Estimates, from a fitted model

# ML-estimated band gap energy [eV]; ML-estimated compression modulus [GPa]; ML-estimated thermal conductivity [W/(m K)]; ML-estimated volume per atom [Å³]; ML-estimated energy of formation [eV atom⁻¹]
Rb1.98K0.02Hg3I8: 2.5 11.2 0.28 43.4 -0.74
Ba0.92Hg0.08S2: 2.5 39.4 1.0 28.4 -1.58
Li3Na5BaGeS7: 3.2 34.5 1.1 21.4 -1.40
Mg0.3Cd0.7C2: 3.1 67 6.4 14.54 0.50
Bi3I3In2NiSe7: 1.2 27.7 0.49 28.9 -0.44
In3LaO6: 3.2 160 4.3 13.62 -2.38
KRu0.95Ti0.05O4: 0.9 20.6 1.7 16.90 -1.26
Sb2Se2.2O0.8: 1.3 30.1 0.8 24.4 -0.54